Estimates, from a fitted model

For each compound: ML-estimated Poisson ratio; ML-estimated shear modulus G [GPa]; ML-estimated enthalpy of formation [eV/atom]
Ag1.35Au0.45Se: 0.38 13.3 -0.13
Al2CaEr2O7 (No. 139): 0.24 113 -3.7
BaGe1.4As0.6Pt1.7: 0.33 34.7 -0.8
CuMg (No. 221): 0.30 31.9 -0.10
Te0.95P0.05: 0.29 12.2 0.03
RbYF4: 0.30 22.7 -4.0
La0.28Ho2.72NbO7: 0.27 78 -3.6
Na0.5K0.5F (No. 225): 0.26 22.0 -3.0
YRh4Ga: 0.33 68 -0.58
Zn0.1Mg0.9Cr2O4: 0.32 79 -2.6
Au2Ca9S12: 0.29 27.6 -1.9
Cr8Ti2SiC9 (No. 225): 0.24 150 -0.30
NbNiSb0.48Sn0.52: 0.31 63 -0.35
RuIn: 0.31 73 -0.06
Hf3Si: 0.26 75 -0.60
Co0.05Zn1.95SiH2O5: 0.35 27.2 -2.0
GeRh3: 0.34 83 -0.36
VCu3: 0.33 56 0.09
C10H6N2O3: 0.30 7.8 -0.14
Nb2Ta: 0.38 46.0 -0.04
HfN0.7252C0.2418: 0.23 184 -1.8
ScSmAs2O8: 0.31 60 -2.6
NbHoNd2O7: 0.27 75 -3.6
EuSbO4 (No. 225): 0.29 67 -2.6